Estimates for ideal, clean interfaces

- film of B2 LiTl (100) on B1 NaI (100): ML-estimated r2SCAN+rVV10 (remark: this method failed a lab check: work of separation) separation work 0.4 J m-2
- P63/mmc Ti(0001) on Fm-3m RbH(110): ML-estimated r2SCAN+rVV10 (remark: this method failed a lab check: work of separation) separation work 1.3 J m-2
- film of cubic ScS (100) on hexagonal Hf (10-10): ML-estimated r2SCAN+rVV10 separation work 2 J m-2
- NaF (001)–Zn (0001) interface: ML-estimated r2SCAN+rVV10 (remark: this method failed a lab check: a work of adhesion's change between two substrates) ideal work of separation (W_sep) 0.3 J m-2
- film of cubic BeSe (111)A on cubic ZnS (111)A: ML-estimated r2SCAN+rVV10 separation work 1.1 J m-2
- film of bct In (001) on tetragonal CdAs2 (110): ML-estimated r2SCAN+rVV10 (remark: this method failed a lab check: work of separation) separation work 0.9 J m-2
- Pm-3m TbHg(111) on Pnma YF3(010): ML-estimated r2SCAN+rVV10 (remark: this method failed a lab check: work of separation) separation work 0.7 J m-2
- film of tetragonal WSi2 (001) on orthorhombic CaSO4 (001): ML-estimated r2SCAN+rVV10 (remark: this method failed a lab check: work of separation) separation work 0.4 J m-2